# ML estimates for real and hypothetical materials (not first-principles results)

Crystal	Functional	Remark	Electron barrier from the first layer into the second [eV]
CdₓMg₁₋ₓS (x = 0.1875)/InₓAl₁₋ₓAs (x = 0.875) on a (001) InP substrate	ML-HSE06+SOC	this method failed a lab check	-0.9
InₓGa₁₋ₓP (x = 0.75)/AlₓGa₁₋ₓAs (x = 0.0625) on a (110) Ge substrate	ML-HSE06+SOC	this method failed a lab check	0.0